Provenance: each value below was estimated by a machine-learned model emulating the named method, and none was calculated or measured. Some random noise has been added.

At the surrogate r²SCAN+rVV10 level, the relaxed interfacial work of separation for the Ta (110)/BaO-terminated BaTiO3 (001) (cubic perovskite type) interface with S at 8.4 atoms per nm² (remark: this method failed a lab check: a work of adhesion's change between two substrates) is 0.8 J m⁻².
Here the relaxed work of separation (cost per unit area of detaching the film, with the impurity on the more favourable face) for the Bi (0001)/CoSi2 (111) (fluorite type) interface with B at a dose of 7.4e14 cm^-2 (remark: not checked against measurements) is given by surrogate r2SCAN meta-GGA as 0.5 J m⁻².
Entry for the CoAl (110)/Ta-terminated TaN (10-11) (tungsten carbide structure) junction incorporating a sheet density of 1.2e15 C atoms per cm² (remark: this method has passed no lab check, and failed one on pairs that react): surrogate r²SCAN+rVV10 interfacial work of separation = 3.9 J m⁻².
When an interface holding 9.4e14 atoms/cm² of Si between Cu (111) and LaGaO3 (100) (orthorhombic perovskite type) (remark: this method failed a lab check: a work of adhesion's change between two substrates) is treated with surrogate r²SCAN+rVV10, the relaxed adhesion energy (work per area to split the interface, minimized over which surface keeps the impurity) is 1.7 J m⁻².
Surrogate r2SCAN meta-GGA puts the relaxed separation energy per unit area for Tl (0001) deposited over a sheet density of 5.9e14 H atoms per cm² on Si2N2O (110) (sinoite type) (remark: not checked against measurements) at 0.6 J m⁻².
The value we adopt for the surrogate r2SCAN meta-GGA relaxed work of separation (impurity left on the energetically preferred surface) of Pd (111) on ZrO2 (-111) (baddeleyite structure) with 4.5 atoms/nm² of F where the two meet (remark: not checked against measurements) is 1.1 J m⁻².
Based on surrogate r2SCAN meta-GGA, the relaxed work of adhesion for Bi (0001)/NiGe (011) (MnP type) with 9.8 atoms of F per square nanometre between film and substrate (remark: not checked against measurements) is estimated at 0.1 J m⁻².
Within the surrogate r²SCAN+rVV10 approximation, the separation energy per unit area (after relaxation, impurity kept on the side that minimizes the energy) for the Pd (001)/C-terminated WC (0001) (tungsten carbide type) interface with Cl at 1/3 monolayer coverage (remark: this method has passed no lab check, and failed one on pairs that react) takes the value 2.0 J m⁻².
[surrogate r2SCAN meta-GGA] The work of separation for the Ta (110)/AlN (11-20) (wurtzite type) boundary decorated with 0.91 ML of B (remark: not checked against measurements) is 2.2 J m⁻².
The surrogate r²SCAN+rVV10 number for the relaxed interfacial work of separation of the W (110)/Nb2O5 (111) (B-type pentoxide type) junction incorporating H at 1/4 monolayer coverage (remark: this method failed a lab check: a work of adhesion's change between two substrates) is 1.9 J m⁻².
At the surrogate r2SCAN meta-GGA level, the relaxed work of separation (impurity left on the energetically preferred surface) for the Ru (0001)/MgGa2O4 (001) (spinel type) interface with H at 0.29 monolayer coverage (remark: not checked against measurements) is 0.46 J m⁻².
The relaxed work of separation (impurity left on the energetically preferred surface) for Pb (001) bonded to TiO2-terminated SrTiO3 (001) (cubic perovskite type) with O at an areal density of 7.4 nm^-2 in between (remark: this method failed a lab check: a work of adhesion's change between two substrates), according to surrogate r²SCAN+rVV10, is 0.4 J m⁻².
Note that the surrogate r2SCAN meta-GGA relaxed separation work (lower of the values for leaving the impurity on the film or on the substrate) for the In (101)/BaF2 (111) (fluorite type) stack with Al at a dose of 6.1e14 cm^-2 between the layers (remark: not checked against measurements) is 0.49 J m⁻².
System: the TiN (001)/Al-terminated Ti2AlC (0001) (211 MAX type) junction incorporating 11.4 atoms/nm² of S (remark: not checked against measurements); functional: surrogate r2SCAN meta-GGA; relaxed interfacial work of separation: about 0.76 J m⁻².
The relaxed adhesion energy (work per area to split the interface, minimized over which surface keeps the impurity) that surrogate r²SCAN+rVV10 assigns to a film of Au (111) on NbSi2 (11-21) (C40 type) with 0.94 ML of Zr at the interface (remark: this method has passed no lab check, and failed one on pairs that react) is 4.0 J m⁻².
For the relaxed work of separation (cost per unit area of detaching the film, with the impurity on the more favourable face) for TiAl (101) deposited over 8.8e14 C atoms per square centimetre on CaO (001) (rock salt type) (remark: this method failed a lab check: a work of adhesion's change between two substrates), the surrogate r²SCAN+rVV10 value is 1.0 J m⁻².
Estimated interfacial work of separation for the Ta (110)/Sc2O3 (110) (bixbyite type) interface after the addition of Cl at a coverage of 1/4 ML (remark: not checked against measurements) (surrogate r2SCAN meta-GGA): about 0.8 J m⁻².
